{"compound": "Ta₂C (011̄1) [P3̄m1] on LuMg (100) [Pm3̄m]", "method": "ML-r2SCAN+rVV10", "remark": "this method failed a lab check", "ideal work of separation [J m-2]": 3.00}
{"compound": "Ca₃WO₆ (001) [P2₁/c] on C (111) [Fd3̄m]", "method": "ML-r2SCAN+rVV10", "remark": "this method failed a lab check", "ideal work of separation [J m-2]": 2.72}
{"compound": "Pnma SrHfO3(001) on I-42d AgGaSe2(110)", "method": "ML-r2SCAN+rVV10", "remark": "this method failed a lab check", "ideal work of separation [J m-2]": 1.15}
{"compound": "TiN (100) [Fm3̄m] on LaBi (100) [Fm3̄m]", "method": "ML-r2SCAN+rVV10", "remark": "this method failed a lab check", "ideal work of separation [J m-2]": 0.87}
{"compound": "Cm AlGa3N4(010) [wurtzite (11-20)] on Fm-3m Cu(111), fit 2", "method": "ML-r2SCAN+rVV10", "remark": "this method failed a lab check", "ideal work of separation [J m-2]": 2.08}
{"compound": "ZrH₂ (101) [I4/mmm] on Ag₂GeO₃ (011) [P2₁2₁2₁]", "method": "ML-r2SCAN+rVV10", "remark": "this method failed a lab check", "ideal work of separation [J m-2]": 2.49}
{"compound": "Er (101̄1) [P6₃/mmc] on CaS (100) [Fm3̄m]", "method": "ML-r2SCAN+rVV10", "remark": "this method failed a lab check", "ideal work of separation [J m-2]": 1.01}
{"compound": "Fm-3m Al(110) on Pm-3m NdB6(111)", "method": "ML-r2SCAN+rVV10", "remark": "this method failed a lab check", "ideal work of separation [J m-2]": 1.44}